Estimates, from a fitted model

# ML-estimated atomic volume [Å³]; ML-estimated Debye temperature [K]; ML-estimated heat conductivity [W m⁻¹ K⁻¹]; ML-estimated compression modulus [GPa]
Si5Sr: 19.83, 447, 10.1, 80
HoNbSe6Sr2 (space group P21/c): 25.9, 228, 0.69, 56
CuH6I2O3: 14.58, 195, 1.35, 17
Mg4O3: 10.58, 779, 19.7, 130
NdS4Sb (space group I41/acd): 24.3, 249, 1.21, 49
HV0.95Co0.05S2: 14.94, 357, 4.30, 52
Pt5CdAs: 16.03, 232, 23.2, 190
CuO2Pd: 11.42, 340, 11.6, 160
La4Gd2Cu0.99H0.01O10: 14.27, 368, 2.07, 130
I9Nd7O6: 27.8, 180, 2.34, 34
Cl3H6InSeZr2: 17.32, 218, 1.44, 21
BBr2C2Ce3: 21.0, 257, 2.46, 63
Y2Fe14.45Ti2.55: 13.90, 392, 11.3, 130
Na3EuGaN3: 15.32, 358, 5.2, 67
Ba2EuI7 (space group P21/c): 44.0, 114, 0.60, 18
HfMgS12W3: 25.7, 210, 1.78, 30
H5NO7PYb: 10.08, 376, 2.21, 46
BiCdIS2: 26.6, 173, 0.58, 35
BaCa3O10Rb2V2: 16.10, 362, 1.67, 60
CAu: 15.74, 204, 18.8, 80
CaEu2O6Pt (space group R-3): 13.00, 352, 4.12, 140
B3C3Cs3MnO4: 19.15, 238, 2.12, 34
Pr2B4Rh5: 13.71, 409, 17.8, 190
GaH4NaO9V2: 10.64, 438, 1.89, 50
Pb6.62Si0.38SnTe8: 32.8, 171, 1.26, 40
Br3Ce3Fe2O6: 17.76, 264, 3.05, 62
Br23Ca6: 33.8, 135, 0.93, 13
CoIO4: 13.85, 285, 2.09, 46
BrCuH6P2 (space group C2/c): 13.55, 249, 1.37, 18
Rb2P2O5F2 (space group C2/c): 16.91, 266, 0.99, 23
RhS6Ta3: 17.46, 288, 4.03, 100
FeCuTeO: 17.40, 233, 9.2, 63